amorphous SiO₂/HfO₂ with a mixed-oxide dipole layer (75% W, 25% V) | ML-r2SCAN (remark: a learned potential made the glass; this method failed a lab check; the HfO2 is largely crystalline) | Vt shift -0.213 V
a-Ta₀.₅Si₀.₅OxNy (N/(N+O) = 0.42) | ML-r²SCAN+rVV10 (remark: a learned potential made the glass) | Young's modulus 129 GPa